Estimates for ideal, clean interfaces

| crystal | functional | remark | interfacial work of separation [J m⁻²] |
|---|---|---|---|
| hexagonal LaZn₅(0001)/tetragonal BiOCl(001) junction | ML-r2SCAN+rVV10 | this method failed a lab check: work of separation | 0.5 |
| cubic Ta₃Al₂C(100)/cubic Fe(100) junction | ML-r2SCAN+rVV10 | - | 3.91 |
| hexagonal LaCu₂(10-11)/hexagonal Pd₂Ge(10-10) junction | ML-r2SCAN+rVV10 | - | 2.59 |
| sodalite-type Ca₄Al₆O₁₃(100)/orthorhombic ThS₂(100) junction | ML-r2SCAN+rVV10 | - | 0.93 |
| Pnma NdScO3(100) on P-4m2 AlGaAs2(100) [zincblende (110)] | ML-r2SCAN+rVV10 | - | 1.91 |
| rhombohedral Pt₃Te₄(0001)/tetragonal PtS(100) junction | ML-r2SCAN+rVV10 | this method failed a lab check: work of separation | 1.14 |
| hexagonal Nb₂AlC(0001)/C15 HfMo₂(100) junction | ML-r2SCAN+rVV10 | - | 4.66 |
| CsCl-type TbZn(100)/monoclinic HfS₃(001) junction | ML-r2SCAN+rVV10 | this method failed a lab check: work of separation | 2.98 |
| P-3m1 SnS2(0001) on P212121 ZnO2H2(010) | ML-r2SCAN+rVV10 | - | 0.33 |
| cubic BaNbO₃(110)/cubic ScPt₃(100) junction | ML-r2SCAN+rVV10 | - | 2 |
| tetragonal CuAu(001)/orthorhombic LaAsTe(001) junction | ML-r2SCAN+rVV10 | this method failed a lab check: work of separation | 1.95 |
| P-4m2 HgCdTe2(001) [zincblende (100)] on P42/mnm CoF2(100) | ML-r2SCAN+rVV10 | - | 0.4 |
| orthorhombic antiperovskite Ba₃GeO(010)/cubic NaCl(100) junction | ML-r2SCAN+rVV10 | - | 0.37 |
| tetragonal V₃B₂(201)/cubic SrTiO₃(100) junction | ML-r2SCAN+rVV10 | this method failed a lab check: work of separation | 2.32 |
| CoAl(110) on a rock salt-structured NbC(110) substrate | ML-r2SCAN+rVV10 | this method has passed no lab check, and failed one on pairs that react | 3.84 |
| hexagonal Ru₇B₃(10-10)/orthorhombic Ca₂Si(001) junction | ML-r2SCAN+rVV10 | this method failed a lab check: work of separation | 3.32 |